ML-r2SCAN predicts that Al₃NiPdRuZn₃ [#174] has a formation energy from the elements of -0.46 eV/atom.